crystal & space group & functional & mean electron effective mass [electron masses] \\
\hline
CuTcO$_3$ & R-3c, #167 & ML-HSE06 with spin-orbit coupling where it matters, over all directions & 0.98 \\